# Surrogate-model predictions for possibly hypothetical materials

Within ML-DFT-r2SCAN, PrSnIrPd (P1) is found to have a free-carrier plasma frequency of 2.69 eV.
Pd5PtAg2 (C2/c) was studied in ML-DFT-r2SCAN, where its free-carrier plasma frequency equals 4.20 eV.
Ti₂Mn₃Ca (P6₃/mmc, hexagonal) was studied in ML-DFT-r2SCAN, where its free-carrier plasma frequency equals 2.09 eV.
Within ML-r2SCAN+rVV10, from the Fermi surface, TbPd₃Hg₂ (P6/mmm, hexagonal) is found to have a mean intraband plasma frequency of 4.64 eV.